These calculated values have been blurred a little, so none is exact.

The energy with respect to the main interfacial site when replacing Si in the first atomic layer of silicon that approximate r2SCAN assigns to Te substituting for Ge or Si at the Ge/Si(111) heterointerface (1.95×10¹⁴ per cm²) is about 0.0 eV.
According to approximate r2SCAN, the energy on the substitutional site in the fourth atomic layer of Ge relative to the main interface site for N_Ge at the GaAs/Ge(110) heterointerface (1.46×10¹⁴ per cm²) equals about 0.3 eV.
Result for Sn in place of Ge or Si at the interface of Si0.75Ge0.25 on Si(001) (1.69×10¹⁴ per cm²) (remark: the alloy is an ordered stand-in), approximate r2SCAN level, energy with respect to the main interfacial site when replacing Si in the first atomic layer of silicon: about 0.03 eV.
Based on approximate r2SCAN, the ΔE vs. main interface site (Ge site, Ge interior) for P in place of Ge at the interface of GaAs on Ge(110) (1.46×10¹⁴ per cm²) is estimated at about 0.15 eV.
System: Be substituting for Ge or Si at the Ge/Si(001) heterointerface (1.69×10¹⁴ per cm²); functional: approximate r2SCAN; E$_{rel}$ (substitutional, Ge atomic layer 2, main interface site = 0): about 0.00 eV.
Note that the approximate r2SCAN ΔE (substituting for Si in Si atomic layer 3, relative to the main interface site) for Se in place of Ge or Si at the interface of Ge on Si(111) (1.95×10¹⁴ per cm²) is -0.05 eV.
Density functional theory with approximate r2SCAN puts the energy with respect to the main interfacial site when replacing Ge in the first atomic layer of germanium for carbon replacing germanium or silicon at the interface of Si$_{0.5}$Ge$_{0.5}$ grown on (001)-oriented germanium (1.55×10¹⁴ per cm²) (remark: the alloy is an ordered stand-in) at 0.08 eV.
The site energy for As-site substitution in the third atomic plane of GaAs (referenced to the main interfacial site) for Te in place of As at the interface of AlAs on GaAs(001) (1.56×10¹⁴ per cm²), according to approximate r2SCAN, is about 0.0 eV.
Here the energy of an interstitial in InP away from the interface, relative to the main interface site for H as an interstitial at the interface of In0.5Ga0.5As on InP(001) (1.43×10¹⁴ per cm²) is given by approximate HSE06 as -0.04 eV.
We consider Ga substituting for Ge or Si at the Ge/Si(111) heterointerface (1.95×10¹⁴ per cm²), for which the approximate r2SCAN ΔE (substituting for Si in Si atomic layer 3, relative to the main interface site) is 0.43 eV.
Within approximate r2SCAN, the relative energy of the interface interstitial (main interface site as zero) for the Si$_{0.75}$Ge$_{0.25}$/Si(110) heterojunction with N on an interfacial Ge or Si site (1.19×10¹⁴ per cm²) (remark: another sort of site lies lower; the alloy is an ordered stand-in) comes to about -0.2 eV.
Estimated relative energy (Ga site in the 2nd atomic layer of GaAs vs. main interface site) for Al- or Ga-site Sn at the Al$_{0.5}$Ga$_{0.5}$As-on-GaAs(001) interface (1.56×10¹⁴ per cm²) (approximate r2SCAN): 0.07 eV.
The approximate r2SCAN value of the energy of the N-site substitutional defect in the fourth atomic layer on the GaN side, relative to the primary interface site for C replacing N at the interface between In$_{0.25}$Ga$_{0.75}$N and the GaN(0001) substrate (2.85×10¹⁴ per cm²) is about 0.2 eV.
Using approximate HSE06, we find that the ΔE vs. main interface site (Si site, Si interior) for the Si$_{0.5}$Ge$_{0.5}$/Si(001) heterojunction with Bi on an interfacial Ge or Si site (1.69×10¹⁴ per cm²) (remark: the alloy is an ordered stand-in) is -0.1 eV.
The energy difference ΔE (As site in the bulk-like region of GaAs minus main interfacial site) obtained with approximate HSE06 for C replacing As at the interface between Al$_{0.5}$Ga$_{0.5}$As and the GaAs(001) substrate (1.56×10¹⁴ per cm²) is 0.2 eV.
The approximate HSE06 ΔE vs. main interface site (Ge site, Ge interior) for Sb_Ge at the GaAs/Ge(001) heterointerface (1.55×10¹⁴ per cm²) is about 0.12 eV.
